Rough figures, taken from calculations and perturbed at random

| compound | space group | system | method | remark | result |
|---|---|---|---|---|---|
| fluorite CaF2 | - | Ar(i) [0] | approximate r2SCAN | - | kinetic barrier to long-range diffusion (in all three dimensions) 1.31 eV |
| WS2 | - | Si in interstitial configuration carrying total charge +2, bulk 2H | approximate HSE06 | r2SCAN's barrier changed by -0.11 eV from the smaller supercell to the larger, so it may not be converged in the cell's size | kinetic barrier to long-range diffusion (within the (0 0 1) plane) 1.82 eV |
| Y2O3 | Ia-3 | vanadium migration by the interstitial mechanism, bixbyite, charge +2, unpaired electrons: 3 | approximate DFT-r2SCAN | - | migration barrier (in all three dimensions) 2.05 eV |
| NiSi | - | diffusing C interstitials, orthorhombic | approximate r2SCAN | - | long-range migration barrier (along [1 0 0]) 1.22 eV |
| SiO2 | P3221 | interstitial Sb with charge +3, α-quartz | approximate r2SCAN | The lowest form's or the saddle's largest moves, in the smaller cell and then in HSE06, add up to over 0.8 Å, so HSE06's value is less sure | migration barrier (along [0 0 1]) 0.86 eV |
| fcc Cu | - | Ga_Cu + V_Cu complex | approximate r2SCAN | - | kinetic barrier to long-range diffusion (in all three dimensions) 0.33 eV |
| Ti | P63/mmc | C(i), hcp | approximate r2SCAN | - | kinetic barrier to long-range diffusion (within the (0 0 1) plane) 1.97 eV |
| TiO2 | P42/mnm | Zn migration by the interstitial mechanism, rutile, charge +2 | approximate r2SCAN | - | migration barrier (along [0 0 1]) 0.16 eV |
| TiSi2 | Fddd | Mg_Ti-V_Ti pair, C54 | approximate r2SCAN | 2 of the search's elastic bands or relaxations gave no result, which could hide a lower path | migration energy (in all three dimensions) 4.45 eV |
| Cu2O | Pn-3m | Cl interstitial with charge -1, cuprite | approximate r2SCAN | The lowest form's or the saddle's largest moves, in the smaller cell and then in HSE06, add up to over 0.8 Å, so HSE06's value is less sure | energy barrier for diffusion (excluding formation) (in all three dimensions) 0.24 eV |
| Ta | Im-3m | migration of interstitial boron, bcc | approximate r2SCAN | - | energy barrier for diffusion (excluding formation) (in all three dimensions) 0.96 eV |
| Si | Fd-3m | H migration by the interstitial mechanism, diamond-cubic, charge +1 | approximate r2SCAN | - | energy barrier for diffusion (excluding formation) (in all three dimensions) 0.11 eV |
| SrTiO3 | I4/mcm | migration of interstitial Ru, tetragonal, charge +1, unpaired electrons: 1 | approximate r2SCAN | The search reached its limit of time before it had tried every likely hop, so a lower path is likelier than usual; The lowest form's or the saddle's largest moves, in the smaller cell and then in HSE06, add up to over 0.8 Å, so HSE06's value is less sure | migration barrier (in all three dimensions) 1.81 eV |
| YOF | - | Zn atom at an interstitial site, q = +2, rhombohedral | approximate r2SCAN | - | diffusion barrier (within the (0 0 1) plane) 2.09 eV |
| BeO | P63mc | interstitially diffusing N [-1], wurtzite | approximate HSE06 | - | activation energy for migration (in all three dimensions) 1.99 eV |
| SiC | P63mc | O migration by the vacancy mechanism, 4H, on C's site, paired with a vacancy of C, charge +2 | approximate HSE06 | - | hopping barrier for long-range diffusion (within the (0 0 1) plane) 4 eV |